{"compound": "orthorhombic ZnCdTe2", "space_group": "#31", "system": "Br(Te), at the chemical potential limit most favorable to the defect", "method": "ML-r2SCAN+rVV10 with HSE06 band edges", "remark": "further charges may be stable", "ΔHf (EF = E_VBM + Eg/2) [eV]": 0.5}
{"compound": "monolayer PtS2 on Bi(0001)", "method": "ML-r2SCAN+rVV10 with HSE06 band edges", "remark": "this method failed a lab check", "n-type Schottky barrier [eV]": 0.5}
{"compound": "CdS0.0625Te0.9375/Hg0.3125Cd0.6875S0.5Te0.5 heterojunction grown on Cd0.5Mg0.5Te(110)", "method": "ML-HSE06+SOC", "remark": "this method failed a lab check", "Ev(CdS0.0625Te0.9375) - Ev(Hg0.3125Cd0.6875S0.5Te0.5) [eV]": 0.1}
{"compound": "orthorhombic Gd3Sb3Zn2", "space_group": "#63", "system": "V(Zn)×, at the Zn-rich extreme", "method": "ML-r²SCAN", "E_form [eV]": 0.5}
{"compound": "Y3InS", "space_group": "Pm-3m", "method": "ML-r²SCAN", "free-carrier plasma frequency [eV]": 3.0}
{"compound": "cubic ZnAl3", "space_group": "#221", "method": "ML-r²SCAN", "free-carrier plasma frequency [eV]": 9.9}
{"compound": "KPtAlO4", "space_group": "Imma", "method": "ML-r²SCAN", "bulk elastic modulus [GPa]": 130}
{"compound": "MgNb2Si2", "space_group": "P4/mbm", "system": "(101) surface", "method": "ML-r²SCAN", "work function φ [eV]": 4.1}
{"compound": "CoAl (110)/CsCuO (110) Schottky contact", "method": "ML-r2SCAN+rVV10 with HSE06 band edges", "remark": "this method failed a lab check", "n-type Schottky barrier [eV]": 1.6}
{"compound": "La2Ti3Ge4", "space_group": "Pnma", "system": "(100) surface", "method": "ML-r²SCAN", "work function φ [eV]": 3.2}
{"compound": "Ti4Co7Ge", "space_group": "P-3m1", "system": "(0001) surface", "method": "ML-r²SCAN", "work function φ [eV]": 4.3}
{"compound": "amorphous SiO2/HfO2 with an oxide layer of 75% Ta and 25% Pb", "method": "ML-r²SCAN", "remark": "a learned potential made the glass; this method failed a lab check; the HfO2 is largely crystalline", "ΔVt [V]": -0.38}
{"compound": "orthorhombic MgB4O7", "space_group": "#63", "method": "ML-r2SCAN+rVV10", "bulk elastic modulus [GPa]": 225}
{"compound": "trigonal Li2Ti4O9 (10-12)", "space_group": "#165", "method": "an ML model of the study of adsorption in HSE06+D4 (starting from r2SCAN's structures)", "ΔE_ads of H (HSE06-D4) [eV]": 0.1}
{"compound": "DyNiSb (100)/Na2O (110) heterojunction", "method": "ML-r2SCAN+rVV10 with HSE06 band edges", "remark": "4f levels left out", "Ev(DyNiSb) - Ev(Na2O) [eV]": 3.2}
{"compound": "tetragonal Yb2CoIn8", "space_group": "#123", "method": "ML-r²SCAN", "free-carrier plasma frequency [eV]": 3.8}
{"compound": "Ag (100)/SiO2 (110) [P42/mnm] Schottky contact", "method": "ML-r2SCAN+rVV10 with HSE06 band edges", "remark": "this method failed a lab check", "n-type Schottky barrier [eV]": 2.4}
{"compound": "NbPtSi–β-Ga2O3 (001) interface", "method": "ML-r2SCAN with HSE06 band edges", "remark": "this method failed a lab check", "n-type Schottky barrier [eV]": 0.3}
{"compound": "Mg–α-Ga2O3 (0001) interface", "method": "ML-r2SCAN with HSE06 band edges", "remark": "this method failed a lab check", "n-type Schottky barrier [eV]": -0.2}
{"compound": "YGaN2", "space_group": "Pna21", "method": "ML-DD-r2SCANH with spin-orbit coupling", "estimated band gap [eV]": 3.8}
{"compound": "monoclinic ZnZrSi2O7", "space_group": "#5", "system": "V(Si)", "method": "ML-r2SCAN with HSE06 band edges", "remark": "further charges may be stable", "(0/1-) acceptor level above the valence band [eV]": 2.4}
{"compound": "monoclinic Na6Ge2S7 (001)", "space_group": "#15", "system": "from the bulk band edges", "method": "ML-HSE", "VBM depth below vacuum [eV]": 5.5}
{"compound": "amorphous C51Mg33Hf11Ti5 oxide", "method": "ML-r2SCAN+rVV10", "remark": "a learned potential made the glass", "elastic modulus (E) [GPa]": 80}
{"compound": "orthorhombic Li5InTe3", "space_group": "#62", "system": "Au(Li)", "method": "ML-r2SCAN+rVV10 with HSE06 band edges", "remark": "further charges may be stable", "(0/1-) acceptor level above the valence band [eV]": 1.2}